ML-r²SCAN predicts that CsRbHfO3 (P21/m) has an electronic contribution to the dielectric constant from r2SCAN of 3.12.
ML-r²SCAN predicts that the calcium lanthanum zirconium oxide CaLa2ZrO6 (R-3) has a high-frequency dielectric constant ε_∞ of 4.27.